According to ML-r2SCAN+rVV10, Ca2SiBi6 (C2/m) has a permittivity at 633 nm (ε1) of -8.3.

According to ML-GW (G0W0 from r2SCAN), Mg3Ru6Se10S5 (P4_2/mnm) has an estimated least direct gap with spin-orbit coupling of 0.94 eV.

According to ML-r2SCAN, Sc2Ni4GaAl (P-3m1) has a transverse sound speed of 2.87 km/s.

According to ML-r2SCAN, Fe5Si11 (Cm) has a distance to the next valence band of 0.172 eV.

At the ML-r2SCAN level, WZrIr6 (P4/mmm) shows a reflectance (650 nm) of 59.6 %.

At the ML-r2SCAN+rVV10 level, Ge2Bi5 (P2_1/m) shows a resistivity times mean free path along worst axis of 56 ×10⁻¹⁶ Ω m².

At the ML-r2SCAN level, Sn10B2Pd22Ru5 (P2/m) shows a highest plasma frequency of 2.89 eV.

According to ML-HSE06, K2Hf(PO4)2 (P-1) has an estimated least direct gap of 6.96 eV.